* Nd3NO3 (space group Pnma), (100) surface: ML-RPBE RPBE adsorption energy of H -0.06 eV